These calculated values have been blurred a little, so none is exact.

Checked the approximate r2SCAN (VASP, on a learned potential's structure, coarse mesh, grain ang: 16, relaxed ang: 12) ΔE_seg per defect for the H-decorated Σ7(123) GB in W (interstitial position 2) and got about -1.19 eV.
With approximate r2SCAN+rVV10 with HSE06 band edges, the CBM of the top layer relative to the bottom layer for monolayer ZrSe2 stacked on monolayer HfNBr is -1.1 eV.
The change in electron Schottky barrier height for Si-site Ga at the junction of amorphous Ti0.50Si0.50 with Si (sample no. 7, layer 2, site no. 2, local environment: 1 Ti, 4 Si), according to approximate r2SCAN (VASP, unrelaxed), is about 0.1 eV.
Modelling HfO2 with a MoZn metal gate (remark: a learned potential made the glass) with approximate DFT-r2SCAN, one finds that the unrelaxed W_ad is 1.48 J/m2.
Using approximate DFT-r2SCAN, we find that the highest transition-state energy among solute hops for N-vacancy-assisted migration of N-site As in BN (P63/mmc, hexagonal, 1+ charge state) is about 3.16 eV.
For the solute–vacancy binding energy E_b (E_b > 0 for attraction) of Au-vacancy-assisted migration of Au-site Mo in Au (Fm-3m, fcc), approximate DFT-r2SCAN yields about 0.0 eV.
Our approximate DFT-HSE06 estimate of the pairing energy (Fermi energy at mid-gap, isolated defects minus complex) for substitutional Cl on the O site adjacent to interstitial F (Cl_{O}–F_{i}) in m-O2Zr (remark: F_i can rearrange into a lower defect) is 1.1 eV.
We report the approximate DFT-r2SCAN pairing energy (V_{O}[0] + H_{i}[+] ⇌ (V_{O}–H_{i})[+], isolated defects minus complex) for a vacancy on the O sublattice adjacent to interstitial H (V_{O}–H_{i}) in wurtzite OZn (remark: the atom fills the vacancy) as 0.82 eV.
Within the approximate DFT-HSE06 approximation, the pairing energy (Fermi energy at mid-gap, isolated defects minus complex) for As on N's site next to Cd on Ga's site in wurtzite GaN (P63mc) (remark: As_N–Cd_Ga can rearrange into a lower defect) takes the value about 0.20 eV.
This section concerns an InP/Al0.3125Ga0.6875As0.625Sb0.375 heterostructure (substrate: InP(001)), whose VBM of the first layer relative to the second layer in approximate HSE06 + SOC is about -0.40 eV.
Question: For substitutional Nb on the Ti site adjacent to interstitial H (Nb_{Ti}–H_{i}) in tetragonal O3SrTi (I4/mcm) (remark: sensitive to the host's soft mode; the perfect host can distort, which the reference lacks), what is the pairing energy (neutral pair from neutral constituents, isolated defects minus complex) in approximate DFT-HSE06? Answer: about -0.07 eV.
With exchange and correlation described by approximate HSE06 + SOC, the ΔE_seg (bulk reference) for B for Si in plane 1 (site 5, with 3 Ti and 2 Si as neighbours) at a contact of amorphous Ti0.50Si0.50 on Si, wide sample 4 is about 0.4 eV.
